Surrogate-model predictions

{"compound": "LaSb(100) on GeAsSe(001)", "method": "ML-r2SCAN+rVV10", "remark": "this method failed a lab check: work of separation", "separation work [J m⁻²]": 0.43}
{"compound": "Fm-3m Au(100) on F-43m CdTe(110)", "method": "ML-r2SCAN+rVV10", "remark": "this method failed a lab check: work of separation", "separation work [J m⁻²]": 1}
{"compound": "rhombohedral Ga2O3(10-11) on ZnCN2(100)", "method": "ML-r2SCAN+rVV10", "separation work [J m⁻²]": 0.99}
{"compound": "Fm-3m Au(110) on Pbca PdS2(001)", "method": "ML-r2SCAN+rVV10", "remark": "this method failed a lab check: work of separation", "separation work [J m⁻²]": 0.99}
{"compound": "P63/mmc Mo2GaC(10-10) on F-43m AlP(110)", "method": "ML-r2SCAN+rVV10", "remark": "this method failed a lab check: work of separation", "separation work [J m⁻²]": 1.09}
{"compound": "Sr2Ru3O10(100) on ScPO4(100)", "method": "ML-r2SCAN+rVV10", "remark": "this method failed a lab check: work of separation", "separation work [J m⁻²]": 0.76}
{"compound": "NiO(100) on AgGaTe2(110)", "method": "ML-r2SCAN+rVV10", "separation work [J m⁻²]": 0.51}
{"compound": "Pnma NiGe(001) on C2/m TiO(201)", "method": "ML-r2SCAN+rVV10", "separation work [J m⁻²]": 2.57}
{"compound": "P42/nmc Nb4O5(201) on Fm-3m Co(111)", "method": "ML-r2SCAN+rVV10", "separation work [J m⁻²]": 2.67}
{"compound": "BaAg5(10-10) on NbTe2(10-1)", "method": "ML-r2SCAN+rVV10", "separation work [J m⁻²]": 1.05}
{"compound": "CuPd(110)/Mo-terminated A15-structured Mo3Si(001)", "method": "ML-r2SCAN+rVV10", "remark": "this method has passed no lab check, and failed one on pairs that react", "ideal work of separation (W_sep) [J m⁻²]": 3.68}
{"compound": "LaCu2(10-11) on ScAlN2(010) [wurtzite (10-10)]", "method": "ML-r2SCAN+rVV10", "remark": "this method failed a lab check: work of separation", "separation work [J m⁻²]": 1.8}
{"compound": "YGe3(001) on Ti(0001)", "method": "ML-r2SCAN+rVV10", "separation work [J m⁻²]": 3.36}
{"compound": "R-3m RbTmS2(0001) on C2/m BiSe2(10-1)", "method": "ML-r2SCAN+rVV10", "separation work [J m⁻²]": 0.61}
{"compound": "LaPd3(100) on AgAlSe2(101)", "method": "ML-r2SCAN+rVV10", "remark": "this method failed a lab check: work of separation", "separation work [J m⁻²]": 1.82}
{"compound": "CuGaSe2(101) on CuScO2(11-22)", "method": "ML-r2SCAN+rVV10", "separation work [J m⁻²]": 1.34}
{"compound": "F-43m ScPdSb(100) on Fm-3m AgBr(100)", "method": "ML-r2SCAN+rVV10", "separation work [J m⁻²]": 0.99}
{"compound": "R-3 BaSnF6(11-20) on P21/c LaVO4(011)", "method": "ML-r2SCAN+rVV10", "separation work [J m⁻²]": 0.68}
{"compound": "NbB2(0001) on CoGe2(110)", "method": "ML-r2SCAN+rVV10", "separation work [J m⁻²]": 4.26}
{"compound": "Ag(001)/cuprite-structured Cu2O(111)", "method": "ML-r2SCAN+rVV10", "remark": "this method failed a lab check: a work of adhesion's change between two substrates", "ideal work of separation (W_sep) [J m⁻²]": 1.68}
{"compound": "NiAl(110) on Li3TaO4(001)", "method": "ML-r2SCAN+rVV10", "remark": "this method failed a lab check: work of separation", "separation work [J m⁻²]": 1.03}
{"compound": "CsCuO(110) on CaCO3(10-11)", "method": "ML-r2SCAN+rVV10", "separation work [J m⁻²]": 0.72}
{"compound": "Fm-3m TiN(100) on Pm-3m SrTl(100)", "method": "ML-r2SCAN+rVV10", "separation work [J m⁻²]": 1}
{"compound": "MgO2H2(0001) on PbBr2(001)", "method": "ML-r2SCAN+rVV10", "separation work [J m⁻²]": 0.24}